According to ML-r2SCAN+U+rVV10, PbMoO5 (Cm, No. 8) has a hole mass parallel to the c-axis of 2.18 mₑ.
At the ML-r2SCAN+U level, LaBiFe2O6 (P-1, No. 2) shows a hole mass parallel to the c-axis of 1.99 mₑ.
According to ML-r²SCAN, Ca24Mg7SnO32 (Fmmm, No. 69) has a hole mass parallel to the c-axis of 1.92 mₑ.
According to ML-r2SCAN+rVV10, CsNaSe (Pnma, No. 62) has a hole mass parallel to the c-axis of 3.1 mₑ.
According to ML-r2SCAN+rVV10, Y2CuGaTe5 (Cmc21, No. 36) has a hole mass parallel to the c-axis of 0.92 mₑ.
According to ML-r2SCAN+rVV10, K2Zn21Se22 (Pm, No. 6) has a hole mass parallel to the c-axis of 3.1 mₑ.
According to ML-r²SCAN, Sr(PF6)F (P-1, No. 2) has a hole mass parallel to the c-axis of 8.5 mₑ.
At the ML-r²SCAN level, LiScS2 (R-3m) shows a hole mass parallel to the c-axis of 1.22 mₑ.
At the ML-r2SCAN+rVV10 level, C14H26CuO20S2 (P-1, No. 2) shows a hole mass parallel to the c-axis of 6.2 mₑ.
According to ML-r2SCAN+rVV10, Al6Sb4Te3 (Imm2, No. 44) has a hole mass parallel to the c-axis of 1.30 mₑ.
According to ML-r²SCAN, Ba3ScAgCSeN4 (P63/mmc, No. 194) has a hole mass parallel to the c-axis of 1.39 mₑ.
According to ML-r2SCAN+rVV10, K3AlBi2 (Ibam, No. 72) has a hole mass parallel to the c-axis of 0.80 mₑ.
At the ML-r2SCAN+U level, CeCoPuO6 (P-31c, No. 163) shows a hole mass parallel to the c-axis of 5.7 mₑ.
At the ML-r²SCAN level, Rb2Pb(SeO4)2 (R-3m, No. 166) shows a hole mass parallel to the c-axis of 7.4 mₑ.
At the ML-r2SCAN+rVV10 level, GeAt2 (P63mc, No. 186) shows a hole mass parallel to the c-axis of 0.67 mₑ.
At the ML-r²SCAN level, Gd3InS6 (I4mm, No. 107) shows a hole mass parallel to the c-axis of 2.63 mₑ.
According to ML-r2SCAN+rVV10, Ac2TeS2 (P-3m1) has a hole mass parallel to the c-axis of 0.65 mₑ.
At the ML-r2SCAN+rVV10 level, Sr2CaP2 (Ibam, No. 72) shows a hole mass parallel to the c-axis of 0.35 mₑ.
According to ML-r²SCAN, LiBe4SbO7 (P63mc, No. 186) has a hole mass parallel to the c-axis of 3.4 mₑ.
At the ML-r²SCAN level, Sr5W3O14 (Aea2) shows a hole mass parallel to the c-axis of 10.6 mₑ.
At the ML-r²SCAN level, Rb4TeO5 (I4/m) shows a hole mass parallel to the c-axis of 8.9 mₑ.
According to ML-r2SCAN+rVV10, Li2HoYTe4 (P2/m, No. 10) has a hole mass parallel to the c-axis of 0.66 mₑ.
According to ML-r2SCAN+rVV10, NaCsO (Pmmn, No. 59) has a hole mass parallel to the c-axis of 4.4 mₑ.
At the ML-r²SCAN level, Dy3Se2Cl5 (P3, No. 143) shows a hole mass parallel to the c-axis of 1.76 mₑ.
According to ML-r²SCAN, Ca2CdSi2O7 (Cc) has a hole mass parallel to the c-axis of 3.5 mₑ.
According to ML-r²SCAN, AgVS2 (P-6m2, No. 187) has a hole mass parallel to the c-axis of 1.56 mₑ.
At the ML-r²SCAN level, SrGaSnH (Immm, No. 71) shows a hole mass parallel to the c-axis of 0.75 mₑ.
According to ML-r2SCAN+rVV10, CdH29C27S2I2N3 (Fdd2, No. 43) has a hole mass parallel to the c-axis of 4.7 mₑ.
At the ML-r2SCAN+rVV10 level, Rb2CaCl4 (I4/mmm, No. 139) shows a hole mass parallel to the c-axis of 4.5 mₑ.
At the ML-r²SCAN level, Ra3Tc2O7 (I4/mmm) shows a hole mass parallel to the c-axis of 12.0 mₑ.
At the ML-r²SCAN level, TbGdV2O8 (P-62m) shows a hole mass parallel to the c-axis of 4.9 mₑ.
At the ML-r2SCAN+U level, YBiCr2O6 (R3, No. 146) shows a hole mass parallel to the c-axis of 4.2 mₑ.